Estimates, from a fitted model

ML-estimated forbidden gap [eV]
Li2Ge0.85Sn0.15O3 (space group Cmc21): 5.42
B₂O(GeO₄) (space group C2/m): 6.31
Co₀.₉₇Ti₀.₀₃O: 2.86
ZrSb2O7: 3.77
BaErSe₃Tl: 1.99
K₂SbMoAs₃O₁₃: 3.17
K₃YSe₂S₉: 2.26
FeSiTe₃: 0.65